Machine-learning estimates, not calculations

Q: What does ML-r2SCAN+rVV10 give for F-43m GaP(110) on Pca21 CoAsS(010)?
A: The work of separation is 0.8 J m-2.

Task: estimate the ML-r2SCAN+rVV10 result for a TiO(001)/Ag(100) junction.
Answer: work of separation 1.7 J m-2

Task: estimate the ML-r2SCAN+rVV10 result for a NbIr3(100)/La2O2Se(01-11) junction (remark: this method failed a lab check: work of separation).
Answer: work of separation 2.2 J m-2

Task: estimate the ML-r2SCAN+rVV10 result for I-43d Cu15Si4(110) on Pm-3m HoRh(110).
Answer: work of separation 3.1 J m-2

Task: estimate the ML-r2SCAN+rVV10 result for the Cu3Au(111)–Pb-terminated PbTiO3(100) (tetragonal perovskite type) interface (remark: this method failed a lab check: a work of adhesion's change between two substrates).
Answer: work of separation 0.7 J m-2

Q: What does ML-r2SCAN+rVV10 give for an YH2(111)/hexagonal MoTe2(0001) junction (remark: this method failed a lab check: work of separation)?
A: The work of separation is 0.8 J m-2.

Q: What does ML-r2SCAN+rVV10 give for C2/m As2Te3(100) on R-3m LaCuO2(11-20)?
A: The work of separation is 0.3 J m-2.

Task: estimate the ML-r2SCAN+rVV10 result for an Ag(100)/Ti3AlC(100) junction.
Answer: work of separation 2.9 J m-2

Q: What does ML-r2SCAN+rVV10 give for P63mc MoN(10-10) on R-3m Ba2NF(10-14) (remark: this method failed a lab check: work of separation)?
A: The work of separation is 2 J m-2.

Task: estimate the ML-r2SCAN+rVV10 result for an Y5Si3(0001)/Pd(111) junction.
Answer: work of separation 3.7 J m-2

Task: estimate the ML-r2SCAN+rVV10 result for an AgIn5Se8(001)/Ba2ZnO3(001) junction.
Answer: work of separation 0.7 J m-2

Q: What does ML-r2SCAN+rVV10 give for a Sr2ZnN2(110)/AlInN2(110) [wurtzite (10-10)] junction?
A: The work of separation is 1.3 J m-2.